Q: What does ML-r²SCAN+rVV10 give for the (150) surface of ScAsO3 [Cmc21] (from the bulk band edges)?
A: The ionization potential is 6.11 eV.

Task: estimate the ML-HSE06 result for the (111) facet of AcTaO4 [C2/c, monoclinic] (from the bulk band edges).
Answer: ionization potential 7.42 eV

Task: estimate the ML-r²SCAN+rVV10 result for the (212) facet of Tl2HgP2S9 [P-1, triclinic] (from the bulk band edges).
Answer: ionization potential 5.94 eV

Q: What does ML-HSE06 give for the (10-11) facet of Mg2BeV3O10 [R-3m, rhombohedral] (from the bulk band edges)?
A: The ionization potential is 7.18 eV.

Q: What does ML-HSE06 give for the (111) facet of CuBiVO5 [Pbca, orthorhombic] (from the bulk band edges)?
A: The ionization potential is 7.53 eV.

Task: estimate the ML-HSE06 result for the (111) surface of BaSr2La3Zr3Sc3O18 [P21] (from the bulk band edges).
Answer: ionization potential 6.62 eV

Q: What does ML-r2SCAN give for the (100) surface of Ba7RaTi8O24 [I4mm] (from the bulk band edges)?
A: The ionization potential is 5.27 eV.

Q: What does ML-HSE06 give for the (10-11) facet of Sr6GaP5 [P63/mcm, hexagonal] (from the bulk band edges)?
A: The ionization potential is 3.10 eV.

Task: estimate the ML-r2SCAN result for the (001) surface of In2PbO5 [Pnma] (from the bulk band edges).
Answer: ionization potential 7.30 eV

Q: What does ML-HSE06 give for the (10-10) facet of YF3 [P-3c1, trigonal] (from the bulk band edges)?
A: The ionization potential is 9.86 eV.

Q: What does ML-HSE06 give for the (111) surface of K3SmSe2S8 [C2/c] (from the bulk band edges) (remark: 4f levels left out)?
A: The ionization potential is 5.10 eV.

Q: What does ML-HSE06 give for the (010) facet of CaTi2P4C4O10 [Cc, monoclinic] (from the bulk band edges)?
A: The ionization potential is 5.85 eV.

Q: What does ML-r²SCAN+rVV10 give for the (001) facet of Al2SnSe [I-42d, tetragonal] (from the bulk band edges)?
A: The ionization potential is 5.35 eV.

Q: What does ML-HSE06 give for the (310) facet of La2AuAlSe5 [Cmc21, orthorhombic] (from the bulk band edges)?
A: The ionization potential is 5.49 eV.

Q: What does ML-r²SCAN+U give for the (110) facet of Sr2PNbO6 [Fm-3m, cubic] (from the bulk band edges)?
A: The ionization potential is 4.45 eV.

Task: estimate the ML-HSE06 result for the (010) facet of TlOH [Cmc21, orthorhombic] (from the bulk band edges).
Answer: ionization potential 5.02 eV